Wherever a method is named below, the value is a machine-learned estimate of what it would give, not a calculation or measurement. Some random noise has been added.

Note on the nearest-neighbour pair of Au occupying one Al site and one Au atom in an interstitial position in zinc-blende AlAs: pair stabilization energy (energy saved by combining two neutral defects into a neutral complex) with ML-estimated HSE06 is 1.44 eV.
In the ML-estimated HSE06 description of a single Ga atom replacing Si and an extra F atom between lattice sites side by side in ZrSiO4 (remark: all defects neutral), the pair binding energy is 1.01 eV.
Entry for the first-neighbour pair formed by S substituting for Se and the F adatom in monolayer MoSe2: ML-estimated HSE06 pair stabilization energy (energy saved by combining two neutral defects into a neutral complex) = about 0.8 eV.
The minimum segregation energy (interface minus semiconductor interior, at the most favourable site) for an extra Ni atom between lattice sites located at the SiGe(001)/Sc5Si3 boundary (remark: an idealized interface), according to ML-estimated r2SCAN, is -1.8 eV.
The film-substrate work of separation (including relaxation, with the impurity remaining on the surface where it is more stable) for Rh(001) on tetragonal zirconia-type HfO2(001) with N at 0.44 monolayer coverage between them (remark: this method failed a lab check: a work of adhesion's change between two substrates), according to ML-estimated r2SCAN+rVV10, is 1.06 J/m².
For Au(001) on FeB-type TiSi(110) with 3.6e14 atoms/cm² of H where the two meet (remark: this method has passed no lab check, and failed one on pairs that react), ML-estimated r2SCAN+rVV10 gives the relaxed film-substrate work of separation as 2.25 J/m2.
The ML-estimated HSE06 functional places the binding energy (neutral pair relative to its separate neutral parts, positive if bound) for the 1NN complex of a single S atom replacing O with Bi at a site normally held by O in litharge-type SnO at -0.2 eV.
Question: For a complex of an empty Hf lattice site and C on the O sublattice at nearest-neighbour separation in hafnon, HfSiO4, what is the binding energy (neutral pair relative to its separate neutral parts, positive if bound) in ML-estimated HSE06? Answer: 5.9 eV.
The ML-estimated HSE06 functional places the binding energy (neutral pair relative to its separate neutral parts, positive if bound) for a pair of adjacent defects in zinc-blende GaAs comprising the Nb_Ga substitutional defect and the F-on-As substitution at about 0.79 eV.
Method: ML-estimated r2SCAN+rVV10; property: work of separation; structure: Rh(111) on ZrO2(-111) (baddeleyite structure) with 1.2e15 N atoms per square centimetre where the two meet (remark: this method failed a lab check: a work of adhesion's change between two substrates); value: about 0.41 J/m2.
ML-estimated HSE06 trapping energy (energy released when the neutral cluster binds one more neutral interstitial) for interstitial Co trapped by a monovacancy with three Si substituted in its first shell in Ge (Fd-3m): 3.9 eV.
Checked the ML-estimated HSE06 neutral binding energy (referenced to the two isolated neutral defects, positive if pairing is favoured) for the P-on-As substitution directly beside Ge substituting for B in zinc-blende BAs and got 0.7 eV.
Turning to SiGe with a single Zn atom replacing Si sitting right next to the Fe interstitial, the ML-estimated HSE06 binding energy (drop in energy from two distant neutral defects to one neutral pair) amounts to about 1.7 eV.
Our ML-estimated r2SCAN+rVV10 estimate of the work of separation for the Sb(0001)/Ta2C(01-11) (anti-CdI2 structure) stack with a sheet density of 4.1e14 N atoms per cm² between the layers (remark: this method has passed no lab check, and failed one on pairs that react) is 0.5 J/m2.
Q: What is the ML-estimated r2SCAN interface segregation energy for an interstitial N atom at the interface that Si(111) forms with VCoSi (remark: an idealized interface)? A: about -1.49 eV.
For the pairwise binding energy for one Sr atom in place of a host Ge atom next to vanadium on the Si sublattice in SiGe, ordered as zinc blende (the real alloy is random) (remark: all defects neutral), the ML-estimated HSE06 value is about 3.0 eV.
ML-estimated HSE06 predicts the binding energy (neutral pair relative to its separate neutral parts, positive if bound) for a pair of adjacent defects in rutile TiO2 comprising substitutional S on the O site and Ti at an interstitial site to be about 0.5 eV.
